ML-DFT-r2SCAN predicts that La4RuPt (space group Cmm2) has an estimated electronic band gap of 0.00 eV.
ML-r2SCAN+rVV10 predicts that KTbS2(0001) deposited on TbAsO4(100) (remark: this method failed a lab check) has a separation work of 0.23 J/m2.
ML-r2SCAN+rVV10 predicts that 81.7ZrO2-14.2Al2O3-4.1K2O glass (mol%) (remark: a learned potential made the glass) has a ρ of 4.86 g cm⁻³.
ML-r2SCAN with HSE06 band edges gives a ZrAl3 contact on AlGaAs2(110) (remark: this method failed a lab check) a barrier height Φ_Bn of 0.77 eV.
ML-DFT-HSE06 predicts that the (11-1) face of Zn2Sn2P3As (space group C2) (from the bulk band edges) has a VBM depth below vacuum of 5.36 eV.
ML-r2SCAN+rVV10 with HSE06 band edges gives S_Cl in BeCl2 (space group Ibam) (remark: further charges may be stable) a (0/-) CTL above the VBM of 3.55 eV.
ML-DFT-r2SCAN predicts that a ScSe contact on SiGe(110) has a specific interfacial energy of 0.47 J/m2.
ML-r2SCAN0 gives Sm2CuGe2O8 (space group Cm) a static dielectric constant ε_0 of 9.8.